Estimated by a model fitted to DFT

Compound  Space group  Case  Theory  Remark  Result
rutile TiO2  -  extra Fe atom between lattice sites in the first coordination shell of Ta on the Ti sublattice  ML-HSE06  shallow levels aren't counted  ε(+4/+3) above the valence band maximum 1 eV
bulk hexagonal BN  -  Br substituting for N beside substitutional Al on the B sublattice  ML-estimated HSE06  shallow levels aren't counted  0/-1 level relative to the VBM 4.66 eV
polar orthorhombic HfO2  Pca21  complex of an extra Hf atom between lattice sites and a single As atom replacing O at nearest-neighbour separation  estimated HSE06  shallow levels aren't counted  transition level above valence band (+8/+7) 0.72 eV
wurtzite GaN  -  nearest-neighbour pair of O at an interstitial site and C on the N sublattice  ML-predicted HSE06  shallow levels aren't counted  position of the +5/+4 level above the VBM 0.04 eV
bulk 2H-MoS2  -  F interstitial and Mg at a site normally held by Mo on neighbouring sites  estimated HSE06  shallow levels aren't counted  0/-1 ionization level above the VBM 0.11 eV
zinc-blende AlAs  F-43m  Cl at an As site paired with Zr in place of one Al atom  estimated HSE06  shallow levels aren't counted  transition level above valence band (0/-1) 1.97 eV
α-quartz SiO2  P3221  single P atom replacing O and the V_O defect side by side  ML-estimated HSE06  shallow levels aren't counted  transition level above valence band (+1/0) 4.01 eV
4H-SiC  -  Ge on Si's site next to Zn on Si's site  ML-estimated HSE06  shallow levels aren't counted  thermodynamic charge transition level (-1/-2) from the valence band 1.1 eV
wurtzite AlN  -  C_N-Cl_N pair  estimated HSE06  shallow levels aren't counted  transition level above valence band (+1/-1) 5.23 eV